Estimated by a model fitted to DFT

Task: estimate the estimated HSE06 result for an interstitial K atom and the N_i defect side by side in Si2N2O [Cmc21].
Answer: fixed-charge binding energy for K_i(+1) + N_i(-1) → K_i–N_i(0) 1.73 eV